Task: estimate the ML-DFT-r2SCAN result for Ta4ReC4 (P4/nbm).
Answer: shear modulus of elasticity 201 GPa

Q: What does ML-DFT-r2SCAN give for a neutral missing O atom in cubic Ba2YOsO6 (Fm-3m) (in the oxygen-rich limit)?
A: The defect formation enthalpy ΔHf is 5.18 eV.

Task: estimate the ML-DFT-r2SCAN result for orthorhombic Ta2O2(SO4)3 (Pna21).
Answer: effective mass of holes 24.2 m₀

Task: estimate the ML-r2SCAN with hybrid band edges result for amorphous Fe0.8Ho0.2O1.5 on GaN (remark: a learned potential made the glass; this method failed a lab check; 4f levels left out).
Answer: conduction-band offset ΔEc (Fe0.8Ho0.2O1.5 relative to GaN) 0.98 eV

Task: estimate the ML model of the study of adsorption in HSE06 (starting from r2SCAN+rVV10's structures) result for a (102) slab of tetragonal MgBeTe2 (I-42d).
Answer: ΔE_ads(CO) at the HSE06 level -0.63 eV

Task: estimate the ML-DFT-r2SCAN result for monoclinic BiScIr2S6 (P21/m).
Answer: effective mass of holes 0.89 m₀

Q: What does ML-r2SCAN+U give for EuGe2VO7 (P42/mmc)?
A: The shear modulus of elasticity is 68 GPa.

Q: What does ML-DFT-r2SCAN give for trigonal Zn4V2O9 (P-3c1)?
A: The K0 is 174 GPa.

Q: What does ML-PBEsol+SOC give for RhBi2 (C2/m)?
A: The resistivity ρ at 300 K is 51 μΩ cm.

Task: estimate the ML-DFT-r2SCAN result for La in the Al matrix (T = 450 K).
Answer: grain-boundary segregation free energy ΔG_seg -1.82 eV

Q: What does ML-r2SCAN with HSE06 band edges give for a substitutional N impurity at the O site in tetragonal ZrO2 (P42/nmc) (Δμ at the growth limit of lowest defect ΔHf) (remark: further charges may be stable)?
A: The midgap formation energy is 1.41 eV.

Q: What does ML-r2SCAN+U, with HSE06's ε∞ give for Al7Cd4FeMoS3O25 (Pm)?
A: The static εr is 11.1.

Task: estimate the ML-DFT-r2SCAN result for Ca7Ru16 (I-42m).
Answer: estimated band-gap energy 0.00 eV

Q: What does ML-HSE06+SOC give for the In0.5625Ga0.4375As0.3125P0.6875/In0.25Al0.6875Ga0.0625As heterojunction (substrate: InP(001)) (remark: this method failed a lab check)?
A: The valence-band offset (In0.5625Ga0.4375As0.3125P0.6875 minus In0.25Al0.6875Ga0.0625As) is 0.10 eV.

Task: estimate the ML-DFT-r2SCAN result for Re2AcNi3 (P-3m1).
Answer: estimated band-gap energy 0.00 eV

Task: estimate the ML-DFT-r2SCAN result for Ru in the Ni matrix (T = 400 K).
Answer: grain-boundary segregation free energy ΔG_seg -0.23 eV

Task: estimate the ML-optB86b-vdW result for tetragonal Co2Zn3 (I4/mmm).
Answer: estimated band-gap energy 0.00 eV

Q: What does ML-r2SCAN+rVV10 give for melt-quenched amorphous InGeAsTe (atomic ratio In:Ge:As:Te = 12:20:6:62) (remark: a learned potential made the glass)?
A: The formation energy relative to the pure elements is -0.04 eV atom⁻¹.

Task: estimate the ML-r2SCAN+rVV10 with HSE06 band edges result for Ta(110) on YOF(0001) (rhombohedral oxyfluoride structure).
Answer: Schottky barrier to the conduction band 2.40 eV

Task: estimate the ML-r2SCAN+rVV10 result for monoclinic CrHg4O2Cl5 (P21).
Answer: K0 22.3 GPa

Q: What does ML-r2SCAN+rVV10 give for monolayer ZrSe3 on a NiAl (110) electrode?
A: The work of separation without relaxation is 1.27 J m-2.

Task: estimate the ML-r2SCAN+rVV10 result for a film of Pt (111) on LiGaO2 (010) (remark: this method failed a lab check).
Answer: interfacial cleavage energy 1.46 J m-2

Task: estimate the ML-DFT-r2SCAN result for a (40-1) slab of monoclinic LiCo2Ni8 (C2/m).
Answer: surface energy per unit area 2.16 J m-2

Task: estimate the ML-r2SCAN+rVV10 result for monolayer phosphorene on IrTe2.
Answer: work of separation without relaxation 0.33 J m-2